Surrogate-model predictions

surrogate r²SCAN+rVV10 gives P4/mbm Mo3B2(110) on Fm-3m Co(110) an ideal work of separation of 5.5 J/m2. surrogate r²SCAN+rVV10 gives tetragonal TiAl(110)/tetragonal Sn(110) an ideal work of separation of 2.02 J/m2.